Estimates, from a fitted model

For each compound: ML-estimated refractive index; ML-estimated Debye temperature [kelvin]
InBa3BrO4 1.94 253
K5La2Sc3Se10 2.45 245
MoV2Ca2O10 2.04 415
Cs2Mn2(SO4)3 1.58 306
RuO1.9S0.1 1.38 528
P2_1/m TaSrF7 1.48 298
LiB5PbO9 1.78 473
Mg0.07Zn0.93O 1.94 431
In2Pd2O7 2.93 450
K2Cu2Se3O12 1.70 284
Zn0.8Zr0.2N0.935 2.72 495
EuSnS3 2.86 252
Ti0.67C0.33N 2.09 722
Ag3InHo2Te2S4 2.92 204
SmScSe3 3.12 255
Nd3Ge2ClO8 1.91 383
TiCaP2S6 2.60 265
Imma ZnN2H6I2 1.80 190
Tl2Be4LaCs3F16 1.49 210
WNbSmO6 2.30 414
Pd3Lu4Rb6C2Cl22 1.71 156
NH4BiMo2O8 2.02 280
P2_1/c CdCsI3 1.96 104
Sr3Al2(SH)12 1.94 279